These calculated values have been blurred a little, so none is exact

1. elemental silicon (Si), substitutional gallium paired with a silicon interstitial: approximate HSE06 (remark: Ga_Si–Si_i(+1) has rearranged away from the named sites) complex binding energy (Ga(Si)′ + Siᵢ•• ⇌ (Ga(Si)–Siᵢ)•, positive means attraction) 1.51 eV
2. ferroelectric orthorhombic hafnium(IV) oxide, strontium incorporated on the hafnium sublattice paired with yttrium incorporated on the hafnium sublattice: approximate HSE06 (remark: the host may rearrange around Sr_Hf(+1)) complex binding energy (Sr(Hf)• + Y(Hf)′ ⇌ (Sr(Hf)–Y(Hf))×, positive means attraction) 0.79 eV
3. beta-Ga2O3 (space group C2/m), In on Ga's site next to Si on Ga's site: approximate HSE06 complex binding energy (In(Ga)× + Si(Ga)• ⇌ (In(Ga)–Si(Ga))•, positive means attraction) 0.32 eV
4. aluminium nitride (AlN), silicon incorporated on the aluminum sublattice paired with a nitrogen monovacancy: approximate HSE06 complex binding energy (Si(Al)′ + V(N)′′ ⇌ (Si(Al)–V(N))′′′, positive means attraction) 2.55 eV
5. alpha-Al2O3 (space group R-3c), Zn on Al's site next to interstitial H: approximate HSE06 complex binding energy (neutral defects, positive means attraction) 5.73 eV
6. gallium mononitride (GaN), calcium incorporated on the gallium sublattice paired with germanium incorporated on the gallium sublattice: approximate HSE06 complex binding energy (Ca(Ga)′ + Ge(Ga)• ⇌ (Ca(Ga)–Ge(Ga))×, positive means attraction) 0.16 eV
7. indium gallium zinc oxide (InGaZnO₄) (space group P2/m), nitrogen incorporated on the oxygen sublattice paired with a hydrogen interstitial defect, compositionally ordered alloy: approximate HSE06 complex binding energy (N(O)′ + Hᵢ• ⇌ (N(O)–Hᵢ)×, positive means attraction) 1.6 eV
8. 4H-carborundum, magnesium incorporated on the silicon sublattice paired with titanium incorporated on the silicon sublattice: approximate HSE06 complex binding energy (neutral defects, positive means attraction) 0.31 eV
9. cubic boron nitride, oxygen incorporated on the nitrogen sublattice paired with oxygen incorporated on the nitrogen sublattice: approximate HSE06 complex binding energy (O(N)′ + O(N)• ⇌ (O(N)–O(N))×, positive means attraction) 2.11 eV
10. quartz (silicon(IV) oxide) (space group P3₂21), gallium incorporated on the silicon sublattice paired with magnesium incorporated on the silicon sublattice: approximate HSE06 (remark: the host may rearrange around Mg_Si(0)) complex binding energy (neutral defects, positive means attraction) 2.48 eV
11. 2H-moly disulfide (space group P6₃/mmc), fluorine incorporated on the sulfur sublattice paired with phosphorus incorporated on the sulfur sublattice: approximate HSE06 complex binding energy (F(S)• + P(S)′ ⇌ (F(S)–P(S))×, positive means attraction) 0.1 eV
12. wurtzite ZnO (space group P63mc), Cu on Zn's site next to interstitial Zn: approximate HSE06 (remark: Cu_Zn–Zn_i(+2) has rearranged away from the named sites) complex binding energy (Cu(Zn)× + Znᵢ•• ⇌ (Cu(Zn)–Znᵢ)••, positive means attraction) 0.78 eV
13. carbon (C) (space group Fd-3m), substitutional nitrogen paired with a hydrogen interstitial defect: approximate HSE06 complex binding energy (Fermi energy at the valence band edge, positive means attraction) -0.25 eV
14. bixbyite In2O3 (space group Ia-3), Mo on In's site next to N on O's site: approximate HSE06 complex binding energy (Mo(In)•• + N(O)′ ⇌ (Mo(In)–N(O))•, positive means attraction) 1.31 eV
15. HfSiO4 (space group I41/amd), Ti on Hf's site next to a vacancy of Hf: approximate HSE06 complex binding energy (neutral defects, positive means attraction) 0.63 eV
16. gallium monoarsenide (GaAs), sulfur incorporated on the arsenic sublattice paired with zinc incorporated on the gallium sublattice: approximate HSE06 complex binding energy (S(As)• + Zn(Ga)′ ⇌ (S(As)–Zn(Ga))×, positive means attraction) 0.2 eV
17. magnesium monoxide (MgO), scandium incorporated on the magnesium sublattice paired with an oxygen monovacancy: approximate HSE06 complex binding energy (Sc(Mg)• + V(O)× ⇌ (Sc(Mg)–V(O))•, positive means attraction) -0.29 eV
18. monoclinic zirconium(IV) oxide (space group P2₁/c), oxygen interstitial paired with an oxygen interstitial: approximate HSE06 complex binding energy (Oᵢ× + Oᵢ• ⇌ (Oᵢ–Oᵢ)•, positive means attraction) 0.21 eV
19. zinc telluride (ZnTe), nitrogen incorporated on the tellurium sublattice paired with a zinc monovacancy: approximate HSE06 (remark: N_Te–v_Zn(+1) can rearrange into a lower defect; the host may rearrange around N_Te–v_Zn(+1); N_Te–v_Zn can rearrange into a lower defect) complex binding energy (N(Te)′ + V(Zn)× + 2 h⁺ ⇌ (N(Te)–V(Zn))•, positive means attraction) 0.61 eV
20. alpha-tin(II) oxide (space group P4/nmm), fluorine incorporated on the oxygen sublattice paired with an oxygen monovacancy: approximate HSE06 complex binding energy (Fermi energy at the valence band edge, positive means attraction) -0.33 eV
21. hexagonal lanthanum sesquioxide, nitrogen incorporated on the oxygen sublattice paired with silicon incorporated on the lanthanum sublattice: approximate HSE06 (remark: N_O–Si_La(+5) may not be converged; N_O(+4) may not be converged) complex binding energy (N(O)•••• + Si(La)• ⇌ (N(O)–Si(La))•••••, positive means attraction) 0.44 eV
22. germanium (Ge), substitutional boron paired with substitutional bismuth: approximate HSE06 complex binding energy (neutral defects, positive means attraction) 0.54 eV
23. rhombohedral LaAlO3 (space group R-3c), Ca on La's site next to N on O's site: approximate HSE06 complex binding energy (Ca(La)′ + N(O)•••• ⇌ (Ca(La)–N(O))•••, positive means attraction) 1.25 eV
24. HfZrO4 (space group Pc), Al on Zr's site next to Y on Zr's site, an ordered alloy: approximate HSE06 complex binding energy (neutral defects, positive means attraction) 2.03 eV